Predictions of a model fitted to DFT (not calculations):

compound & functional & φ$_{Bn}$ [eV] \\
\hline
Re(0001)/NaTaO$_3$(001) (orthorhombic perovskite type) & ML-r2SCAN+rVV10 with HSE06 band edges & 0.32 \\
Pt(111)/Li$_3$PO$_4$(010) (lithiophosphate type) & ML-r2SCAN+rVV10 with HSE06 band edges & 5.10 \\